Estimates from a network trained on simulations for real and hypothetical materials (not calculations)

1. ZnSnO3 (11-20)/cubic ZnS (110) junction: ML-r2SCAN+rVV10 with HSE06 band edges valence offset (film less substrate) -1.59 eV
2. Cu2ZnSiTe4 (001)/BaZrN2 (001) junction: ML-r2SCAN+rVV10 with HSE06 band edges valence offset (film less substrate) 0.15 eV
3. PrOBr (001)/MgTa2O6 (100) junction: ML-r2SCAN+rVV10 with HSE06 band edges (remark: 4f levels left out) valence offset (film less substrate) 1.11 eV
4. Fm-3m GeTe(100) on P42/mnm NiF2(100): ML-r2SCAN+rVV10 with HSE06 band edges valence offset (film less substrate) 4.13 eV
5. BaS (100)/PbI2 (0001) [4H polytype] junction: ML-r2SCAN+rVV10 with HSE06 band edges valence offset (film less substrate) 1.49 eV
6. P4/nmm LaCuOSe(100) on I-42d CuGaTe2(110): ML-r2SCAN+rVV10 with HSE06 band edges valence offset (film less substrate) -0.39 eV
7. AlInP2 (100) [zincblende (110)]/BaSnO3 (100) junction: ML-r2SCAN+rVV10 with HSE06 band edges valence offset (film less substrate) 2.27 eV
8. PtO2 (110)/TaBO4 (110) junction: ML-r2SCAN+rVV10 with HSE06 band edges valence offset (film less substrate) 1.42 eV
9. P4/nmm LaOCl(001) on C2/c Y2MoO6(100), fit 2: ML-r2SCAN+rVV10 with HSE06 band edges valence offset (film less substrate) -0.70 eV
10. Na2PtO2 (001)/La2Se3 (100) (Pnma) junction: ML-r2SCAN+rVV10 with HSE06 band edges valence offset (film less substrate) 0.36 eV
11. InGaZnO4 (11-20)/Rb2PbCl6 (110) junction: ML-r2SCAN+rVV10 with HSE06 band edges valence offset (film less substrate) 1.08 eV
12. Ar (100)/ScAl3N4 (010) [wurtzite (11-20)] junction: ML-r2SCAN+rVV10 with HSE06 band edges valence offset (film less substrate) -5.17 eV
13. C2/m As2Te3(001) on P-31m Li2ZrF6(10-10): ML-r2SCAN+rVV10 with HSE06 band edges valence offset (film less substrate) 5.67 eV
14. R-3c Ga2O3(0001) on Fd-3m Ge(100): ML-r2SCAN+rVV10 with HSE06 band edges valence offset (film less substrate) -3.84 eV
15. Si (100)/Ca4Bi2O (001) junction: ML-r2SCAN+rVV10 with HSE06 band edges valence offset (film less substrate) -0.28 eV
16. GeAsSe (001)/InN (0001)A junction: ML-r2SCAN+rVV10 with HSE06 band edges valence offset (film less substrate) 0.49 eV